Q: What does ML-HSE06 give for Y3(SeO3)4F (P63)?
A: The estimated band gap with spin-orbit coupling is 6.02 eV.

Q: What does ML-r²SCAN+rVV10 give for Ni3Tl2GeS4 (P63/mmc)?
A: The lead of parallel spins over the best other order is -6 meV per magnetic atom.

Q: What does ML-r2SCAN give for CsNdIr4Si4 (P4/nmm)?
A: The mean sound speed is 2.54 km/s.

Q: What does ML-r2SCAN give for Cr4CP2 (P-62m)?
A: The reflectance (550 nm) is 50.0 %.

Task: estimate the ML-r2SCAN result for La6PdIn2 (P-62m).
Answer: hydrostatic bulk modulus 39 GPa

Task: estimate the ML-r2SCAN result for Fr2Hf3OF12 (R-3m).
Answer: isochoric specific heat at 298 K 0.321 J/(g K)

Q: What does ML-r2SCAN give for ScCuAuIn (R3m)?
A: The universal anisotropy index is 2.30.

Q: What does ML-r2SCAN give for Hf2V3Co (R-3m)?
A: The lowest plasmon is 14.5 eV.

Q: What does ML-r2SCAN give for TlIn11Hf2(BO3)14 (R-3)?
A: The cohesive energy is 5.94 eV/atom.

Q: What does ML-r2SCAN give for Y2Sc3 (R-3m)?
A: The least unscreened plasma energy over polarisations is 1.69 eV.

Q: What does ML-r²SCAN+rVV10 shifted to the HSE06 gap give for C9H10AsNP4 (P-1)?
A: The onset of direct absorption at 1 per μm is 2.72 eV.

Q: What does ML-r2SCAN give for CuSi6Ni5IrAu (R-3m)?
A: The cohesive energy with spin-orbit coupling is 4.99 eV/atom.